YCu$_2$ deposited on SiGe(110); ML-DFT-r2SCAN; interface energy -0.5 J/m²
Pd2CuBi in R-3m, (0001) surface; ML-r2SCAN+rVV10; surface energy 0.9 J/m²